Estimates, from a fitted model

For each compound: ML-estimated thermal conductivity [W/(m K)]; ML-estimated bulk modulus [GPa]; ML-estimated volume per atom [Å^3]; ML-estimated enthalpy of formation [eV/at.]
KNH$_{2}$Br$_{2}$O$_{9}$: 0.97 18.3 13.81 -0.52
Mn$_{0.99}$Y$_{0.01}$O: 7.7 151 11.08 -2.0
NbIn2RhSe7: 1.07 41.4 23.5 -0.65
SmSClO$_{3}$: 1.95 45.6 17.27 -2.4
Cu$_{0.75}$Ag$_{0.14}$Na$_{0.06}$InTe$_{2}$: 1.55 37.7 30.2 -0.34
K$_{10}$Ge$_{2}$O$_{9}$: 1.35 38.2 18.85 -1.8
Tl3VO4 (I-43m): 0.85 30.1 19.27 -1.5
O$_{7}$Rb$_{2}$Te$_{2}$: 2.41 70 15.79 -1.5